We used a machine-learned model to estimate what the named method would give for every value below; these are not calculations or measurements. Some random noise has been added.

In the ML-predicted HSE06 description of the first-neighbour pair formed by Cu occupying one Si site and a single F atom replacing Si in silicon, the pair binding energy (energy of the isolated neutral defects minus that of the neutral pair) is 1.9 eV.
This section concerns the first-neighbour pair formed by Fe on the Ge sublattice and the Au interstitial in SiGe, whose complex binding energy (sum of the two neutral formation energies minus that of the neutral pair) in ML-predicted HSE06 is 1.6 eV.
The incremental interstitial binding energy obtained with ML-predicted HSE06 for germanium containing the Co_i defect attached to a vacancy with two N on neighbouring lattice sites (remark: all defects neutral) is 2.02 eV.
For the interstitial trapping energy of one B atom in an interstitial position added to a cluster of one Te substituted next to a vacancy in Si (remark: all defects neutral), ML-predicted HSE06 yields 5.9 eV.
Result for O at an interstitial site bound to a vacancy whose nearest neighbours include four C in Si (Fd-3m), ML-predicted HSE06 level, attachment energy (one extra neutral interstitial joining a neutral cluster, positive if bound): 0.25 eV.
